Approximate values from a learned model for materials that may not exist (not calculations)

We ran ML-r2SCAN on Ti5Sb2P (P4/nmm) and found that its plasma frequency is 2.46 eV.